Machine-learning estimates, not calculations

4H-carborundum (P6_3mc), Co_i–P_Si center by ML-predicted HSE06 => binding energy (positive if they attract) (P_Si(+1) + Co_i(-1) → P_Si–Co_i(0)) 0.84 eV
beta-trisilicon tetranitride (P6_3/m), Ca_Si–B_Si center by ML-HSE06 => binding energy (positive if they attract) (B_Si(0) + Ca_Si(0) → B_Si–Ca_Si(0)) 1.5 eV
beta-gallium sesquioxide (C2/m), Mg_Ga–C_Ga center by surrogate HSE06 => binding energy (positive if they attract) (Fermi level at the conduction band's bottom) 0.7 eV
zinc-blende boron monoarsenide (F-43m), interstitial Ti (Ti_i) diffusion, +3 charge state by estimated HSE06 => migration barrier 2.67 eV